Surrogate-model predictions

Within ML-predicted HSE06, a nearest-neighbor pair of a N_i interstitial and Au substituting for Si in 4H-SiC (remark: shallow levels aren't counted) is found to have a transition level above valence band (-1/-2) of 2.23 eV.
Within ML-predicted HSE06, interstitial F beside a Nb_In substitution in bixbyite In2O3 in Ia-3 (remark: shallow levels aren't counted) is found to have a position of the +2/+1 level above the VBM of 0.3 eV.
Within surrogate HSE06, C on O's site next to interstitial O in α-quartz SiO2 (remark: shallow levels aren't counted) is found to have a +1/0 charge-state transition energy above the VBM of 2.73 eV.
The Lu-on-Al substitution in the first coordination shell of an interstitial Cu atom in α-Al2O3 was studied in estimated HSE06 (remark: shallow levels aren't counted), where its transition level above valence band (+1/-1) equals 6.93 eV.
The S-on-O substitution paired with an extra Li atom between lattice sites at nearest-neighbour distance in rutile GeO2 was studied in estimated HSE06 (remark: shallow levels aren't counted), where its ε(+3/+1) above the valence band maximum equals 0.58 eV.
The Ta-on-Ga substitution paired with the Li interstitial at nearest-neighbour distance in wurtzite GaN in P63mc was studied in surrogate HSE06 (remark: shallow levels aren't counted), where its +3/+2 level relative to the VBM equals 2.01 eV.
O on C's site next to interstitial C in diamond was studied in ML-HSE06 (remark: shallow levels aren't counted), where its -1/-2 ionization level above the VBM equals 5.13 eV.
An In_i interstitial beside a missing Ga atom in InGaZnO4 in P2/m (an ordered alloy) was studied in surrogate HSE06 (remark: shallow levels aren't counted), where its ε(+2/+1) referenced to the valence band edge equals 0.3 eV.
Within estimated HSE06, the Mg_Zr-V_Zr complex in monoclinic ZrO2 (remark: shallow levels aren't counted) is found to have a position of the -2/-4 level above the VBM of 2.23 eV.
Within surrogate HSE06, the first-neighbour pair formed by one Nb atom in place of a host Hf atom and Ti on the Hf sublattice in HfO2 in Pca21 (remark: shallow levels aren't counted) is found to have a (-4/-5) level measured from the valence band maximum of 6.01 eV.
In on Zn's site next to interstitial Zn in wurtzite ZnO was studied in estimated HSE06 (remark: shallow levels aren't counted), where its thermodynamic +3/+1 level above the valence band equals 2.22 eV.
Within ML-predicted HSE06, substitutional La on the Si site adjacent to the N-on-O substitution in HfSiO4 in I41/amd (remark: shallow levels aren't counted) is found to have a transition level above valence band (+4/+3) of 1.43 eV.
Within ML-predicted HSE06, Ge occupying one La site adjacent to interstitial Cl in hexagonal La2O3 in P-3m1 (remark: shallow levels aren't counted) is found to have a -2/-4 level relative to the VBM of 4.65 eV.
The nearest-neighbour pair of the Li interstitial and the C interstitial in silicon was studied in surrogate HSE06 (remark: shallow levels aren't counted), where its +1/0 level, VBM-referenced equals 0.52 eV.
The Ca_Ga substitutional defect next to one F atom in place of a host As atom in zinc-blende GaAs in F-43m was studied in ML-predicted HSE06 (remark: shallow levels aren't counted), where its +1/-1 level relative to the VBM equals 0.96 eV.
Within ML-HSE06, a single Sc vacancy and an empty Sc lattice site on neighbouring sites in cubic Sc2O3 in Ia-3 (remark: shallow levels aren't counted) is found to have a position of the -4/-6 level above the VBM of 2.72 eV.
Within surrogate HSE06, Mg on Hf's site next to W on Zr's site in HfZrO4 in Pc (an ordered alloy) (remark: shallow levels aren't counted) is found to have a transition level for +2/0 relative to the VBM of 0.79 eV.
Within surrogate HSE06, substitutional B on the Sn sublattice next to a Cl_O substitution in rutile SnO2 (remark: shallow levels aren't counted) is found to have a +1/0 thermodynamic level (from VBM) of 0.77 eV.
C on Mg's site next to interstitial F in MgO in Fm-3m was studied in ML-predicted HSE06 (remark: shallow levels aren't counted), where its transition level above valence band (-1/-3) equals 6.1 eV.
Substitutional Cu on the In sublattice beside Ca on the In site in In0.5Ga0.5As, with In and Ga in alternate (001) planes (the real alloy is mostly random) was studied in ML-estimated HSE06 (remark: shallow levels aren't counted), where its 0/-1 charge-state transition energy above the VBM equals 0.06 eV.
The C_O-Cl_i complex in rhombohedral perovskite LaAlO3 was studied in ML-HSE06 (remark: shallow levels aren't counted), where its transition level above valence band (+6/+5) equals 1.21 eV.
As on the O sublattice paired with the Co_i defect at nearest-neighbour distance in cubic Y2O3 in Ia-3 was studied in ML-HSE06 (remark: shallow levels aren't counted), where its (+1/0) level measured from the valence band maximum equals 2.85 eV.
A nearest-neighbor pair of a H_i interstitial and a nitrogen atom occupying an aluminum site in wurtzite AlN in P63mc was studied in surrogate HSE06 (remark: shallow levels aren't counted), where its ε(0/-1) referenced to the valence band edge equals 2.9 eV.
A complex of Ga replacing a N atom and Zn on the Si site in β-Si3N4 was studied in ML-predicted HSE06 (remark: shallow levels aren't counted), where its 0/-1 thermodynamic level (from VBM) equals 2.67 eV.